{"formula": "CuZn(110) on SnO(001) (litharge structure)", "xc": "ML-r2SCAN+rVV10", "remark": "this method failed a lab check", "W_sep [J/m2]": 0.92}
{"formula": "rhombohedral PaOSeI", "sg": "R3m", "xc": "ML-r2SCAN+rVV10", "mh* [m_0]": 0.96}
{"formula": "orthorhombic hafnium oxide", "sg": "Pca2_1", "case": "Cr_{Hf}", "xc": "ML-r²SCAN", "remark": "further charges may be stable", "charge-state transition level (0/−) referenced to the VBM [eV]": 1.80}
{"formula": "BaCa2As4", "sg": "Fdd2", "xc": "ML-r2SCAN+rVV10", "mh* [m_0]": 1.57}
{"formula": "trigonal SnS2(0001) grown on GaSe(0001) [P-6m2]", "xc": "ML-r2SCAN+rVV10 with HSE06 band edges", "valence-band offset (SnS2 minus GaSe) [eV]": -1.78}
{"formula": "PdAs2", "sg": "P4/mbm", "case": "(110) surface", "xc": "ML-r²SCAN", "γ_surf [J/m2]": 0.83}
{"formula": "crystalline PtW/a-HfO2, with 4.5 interfacial O atoms per nm²", "xc": "ML-r²SCAN", "remark": "a learned potential made the glass; this method failed a lab check", "effective workfunction Φ_eff [eV]": 4.98}
{"formula": "YInSe2", "sg": "C2/m", "case": "(001) surface", "xc": "ML-r2SCAN+rVV10", "ionisation energy [eV]": 4.93}